Estimates, from a fitted model

Columns: ML-estimated energy gap [electron volts]; ML-estimated Debye temperature [K]
KAg₅(PS₄)₂ is 2.56 200
Eu5InBi2H15Cl4 is 1.82 210
Na2PdSe8 is 1.46 170
V₁.₈₄Fe₀.₁₆Cu₂O₇ (#15) is 2.03 390
CaNaSb is 1.37 270
Sn₀.₈₅Ge₀.₁₅Se is 0.86 190
Rb₃TbBe₂Cl₁₀ is 6.83 190
Li₂Mn₀.₉₆Cr₀.₀₄Sn₃S₈ is 1.29 280
K₃PS₂O₂ (#61) is 4.41 260
K₃La₃Ga₂Ag₂Te₁₀ is 1.33 160
CsTi₀.₄₄W₁.₅₆O₆ is 3.37 300
Sn₀.₆₂Ca₀.₃₈Se is 1.14 230
K₂Mo₃H₁₁N₃O₁₁ is 3.97 290
Ag₂MgSiSe₄ is 2.50 200
Sr₂CdCl₂O₂ is 3.68 300
Hg₀.₉₂Pb₀.₀₈Te is 0.32 130
IrP₂.₉Si₀.₁ is 1.03 450
AlAgSnTe₄ is 0.95 170
P₄N₃F₁₁ is 7.92 230
KPbCClO3 is 4.10 220
Na₂La₃Ti₃CoO₁₃ is 2.49 480
B2P3Ru2O14 is 2.49 480
CsSn₀.₄₈Ge₀.₅₂Br₃ is 1.99 140
Cs₃Bi₀.₉₈Sb₁.₀₂Br₉ is 2.38 130
Lu₀.₃Yb₀.₇VO₄ is 3.68 420
ZnBGeN₃ is 3.79 690
La₂Sm₂HfSnS₁₀ is 1.74 280
Y4Ge0.5Ti0.5Se4O4 is 0.80 320
Ca₃Ga₁.₇₅Al₀.₂₅Br₂O₅ is 4.75 330
Cs₀.₈K₀.₂Se is 1.81 130
Y₂Co₂S₂O₃ is 1.62 340
GaF₂.₉₈I₀.₀₂ is 7.56 430